Machine-learning estimates, not calculations

Calculations on a complex of S on a lattice site and vanadium in an interstitial position in Si (elemental silicon) with estimated HSE06 yield an Eb (positive = bound) for S_Si^+1 + vanadium_i^+1 ⇌ (S_Si-vanadium_i)^+2 of 0.74 eV.